Estimates, from a fitted model

Columns: ML-estimated atomic volume Ω [Å³/atom]; ML-estimated point of fusion [kelvin]; ML-estimated Debye temperature [K]; ML-estimated energy of formation [eV/at.]; ML-estimated compression modulus [GPa]
FeH<sub>2</sub>CO<sub>3</sub>, 10.60 791 400 -1.2 49
(NH<sub>4</sub>)<sub>2</sub>PtBr<sub>6</sub>, 16.48 459 170 -0.47 14
Cd2Cu4Rh6I3O20, 11.72 1294 340 -0.9 160
Rb<sub>2</sub>Cu<sub>3</sub>Te(STe<sub>4</sub>)<sub>3</sub>, 30.7 715 160 -0.23 22
Cs<sub>2</sub>WSe<sub>4</sub>, 37.1 935 110 -1.0 12
Rb<sub>2</sub>CuI<sub>4</sub>, 42.5 614 100 -1.1 11
Mg4Ta2FeN7, 10.56 1966 580 -1.2 180
N<sub>40</sub>Cl<sub>42</sub>, 23.7 177 150 0.20 6.0
Sr17Er16Zn8Pt4O57, 13.48 1922 390 -3.0 140
SrYbTi<sub>4</sub>N<sub>7</sub>, 11.68 2220 580 -1.7 180
Cs5Ba4ReMo6O28, 18.67 1222 220 -2.4 34
HfNF, 12.24 2222 420 -2.8 180
BaFeCuCl7 (Cc), 24.7 735 190 -1.6 25
Li2CuGe3O8, 10.98 1350 480 -1.9 80
Eu<sub>3</sub>SiCl<sub>10</sub>, 26.3 801 200 -2.3 26
ZnH8C2S2N2O4, 11.78 559 280 -0.76 15
Mg<sub>2</sub>Li<sub>3</sub>Ho<sub>3</sub>Ta<sub>4</sub>O<sub>18</sub>, 11.48 1883 430 -3.2 140
Sr<sub>3</sub>In<sub>3</sub>Ge<sub>2</sub>Au (P-62m, hexagonal), 26.7 1239 230 -0.61 50
Ba<sub>4</sub>HfZr<sub>3</sub>O<sub>12</sub>, 14.71 2804 520 -3.7 160
Cs<sub>2</sub>Si(IF<sub>2</sub>)<sub>2</sub>, 28.8 641 120 -2.6 12
NaAl<sub>2</sub>BH<sub>9</sub>N, 10.94 551 390 -0.29 16
CsHgPS<sub>3</sub>, 28.9 768 140 -0.73 16
FeH<sub>4</sub>Br<sub>2</sub>C<sub>6</sub>N (P2<sub>1</sub>/c, monoclinic), 14.55 579 210 -0.07 12
Bi<sub>4</sub>Co<sub>3</sub>P<sub>6</sub>O<sub>24</sub>, 12.45 1305 390 -2.1 71
K<sub>2</sub>BaAs<sub>2</sub>O<sub>7</sub>, 16.40 1259 310 -2.2 42
Na<sub>9</sub>CeTe<sub>6</sub>, 31.5 1121 200 -1.2 23
RbNaCuSi<sub>4</sub>O<sub>10</sub>, 13.93 1296 410 -2.7 50
Ca<sub>2</sub>C, 22.7 1564 380 -0.19 51
Sr2FeReO6, 12.33 1838 400 -2.4 170
InTe<sub>0.96</sub>W<sub>0.04</sub>, 30.6 922 160 -0.36 31
CuGe5H5NClO, 15.50 665 270 -0.36 27
Zr0.92Sc0.08N, 12.05 3150 590 -1.9 230